amorphous Ti28Si58S14; ML-r2SCAN with HSE06's shift (remark: a learned potential made the glass; this method failed a lab check); predicted Tauc gap 2.1 eV
BaPtS3 (Pnma); ML-r2SCAN+rVV10 (remark: without LO-TO splitting); top optical phonon 387 cm-1
AgLuCaTe3 (#11); ML-r2SCAN+rVV10; mean electron mass 0.4 m_e
MgTi4AlN2 (P-6m2), neutral N vacancy, N-rich; ML-r2SCAN; defect formation energy 4.6 eV
VSi2 on 3C-SiC(110); ML-r2SCAN with HSE06 band edges (remark: this method failed a lab check); electron barrier 0.5 eV
Sr4GeN4 (#15), Zr-on-Ge substitution; an ML model of the study of a defect (r2SCAN, against HSE06's band edges, with one trapped carrier's self-interaction removed) (remark: further charges may be stable); defect's formation energy in mid-gap, under the growth that favours it 0.4 eV
Ba0.5Sr0.5HfO3/Ba0.5Pb0.5SnO3 heterojunction grown on PbTiO3(001); an ML model of a dielectric-dependent hybrid with spin–orbit coupling (remark: this method failed a lab check); hole barrier from the first layer into the second -0.4 eV
Sc4P3 (R-3m), (01-18) surface; an ML model of the study of adsorption in HSE06+D4 (starting from r2SCAN's structures); adsorption energy of H by HSE06+D4 -1.1 eV
NaTlCaF6 (P-1), (01-1) surface, from the bulk band edges; ML-r2SCAN+rVV10; ionization energy 9.1 eV
Mg3Se2Te (#9); ML-r2SCAN; shear modulus 16 GPa
K3Mg5In4P3O20 (P21/c); ML-r2SCAN; energy of formation -2.4 eV/atom
Er0.5Mg0.5O0.91N0.23 in contact with GaN; ML-r2SCAN with hybrid band edges (remark: a learned potential made the glass; this method failed a lab check; 4f levels left out); electron barrier 0.8 eV
Ba2NaAl3H14 (Pmc21); ML-r2SCAN; hole mass 1.7 m_e
NpSnCs2Se4 (#10); ML-r2SCAN+rVV10; mean electron mass 7 m_e
Y2Ca2Se5 (#166), Y vacancy; ML-HSE06 (remark: further charges may be stable); transition level above valence band (0/-1) 0.6 eV
solid solution of arsenic in aluminum at a temperature of 650 K; ML-r2SCAN; free energy of segregation to grain boundaries -0.5 eV
Ga4As3P (#215), native As interstitial; ML-r2SCAN+rVV10 with HSE06 band edges (remark: further charges may be stable); transition level above valence band (+1/0) 0.8 eV
PtMgCa2 (#63); ML-r2SCAN; plasma frequency 3.8 eV
SnSrCs2O4 (#82); ML-r2SCAN+rVV10; mean electron mass 0.4 m_e
interface between LaC2 and SiGe(110); ML-r2SCAN; interface energy 0.1 J/m²
RuRb3O3 (#225); ML-r2SCANh; electronic permittivity 3.1
Ag10Sn10Pd6Pt9 (C2/m); ML-r2SCAN; predicted band gap 0.0 eV
NiLiAsO4 (#13); ML-r2SCAN and HSE06; static permittivity 8
Zr6P2O (3 1 0) surface (#12); an ML model of the study of adsorption in HSE06+D4 (starting from r2SCAN+rVV10's structures); adsorption energy of S by HSE06+D4 -3.9 eV
Zn5Cu2Ba (1 0 0) surface (#71); ML-RPBE; adsorption energy of N by RPBE 0.2 eV
amorphous Ge26In12Se62; ML-r2SCAN+rVV10 (remark: a learned potential made the glass); density 4.7 g/cm³
Nb (Im-3m), dilute Al solute; ML-r2SCAN; heat of solution from its element -0.7 eV
Sc0.6Al0.4O0.91N0.39 in contact with 4H-SiC; ML-r2SCAN with hybrid band edges (remark: a learned potential made the glass; this method failed a lab check); electron barrier 0.5 eV
FeAu2AlO6 (R3), at 300 K; ML-r2SCAN+U; isotopically pure lattice thermal conductivity 13 W/(m K)
In0.1875Al0.8125As0.6875P0.3125/GaAs on GaAs(110); ML-HSE06 with spin–orbit coupling (remark: this method failed a lab check); electron barrier from the first layer into the second -0.1 eV
TeO2 (0 0 1) surface (#11); ML-r2SCAN+D4; surface energy 0.2 J/m2
solid solution of fluorine in aluminum at a temperature of 400 K; ML-r2SCAN; free energy of segregation to grain boundaries -0.8 eV